Machine-learning estimates for real and hypothetical materials (not first-principles results)

| Compound | Symmetry | System | Functional | VBM depth below vacuum [eV] |
|---|---|---|---|---|
| monoclinic C<sub>14</sub>H<sub>8</sub>N<sub>6</sub>Ni<sub>2</sub> | C2/c, No. 15 | (110) slab | ML-r2SCAN meta-GGA | 5.62 |